Calculated results with some random noise added

When Al on Zn's site next to Al on Zn's site in zinc-blende ZnTe is calculated with approximate HSE06, the binding energy (positive if they attract) (Al_Zn(+1) + Al_Zn(+1) + 2 e⁻ → Al_Zn–Al_Zn(0)) is 1.05 eV.

When the Zn_Si substitutional defect adjacent to Ge on the Si sublattice in silicon is calculated with approximate HSE06, the binding energy associated with Ge_Si(0) + Zn_Si(-2) → Ge_Si–Zn_Si(-2) is 0.03 eV.